Estimates for ideal, clean interfaces

## Pnma ZrPtGe(100) on I41/amd HfSiO4(101)
surrogate r2SCAN+rVV10 results
remark: this method failed a lab check: work of separation
ideal work of separation (W_sep): 2.2 J/m²

## MgCu2(110)/Mo3Al2C(110) junction
surrogate r2SCAN+rVV10 results
ideal work of separation (W_sep): 3.7 J/m²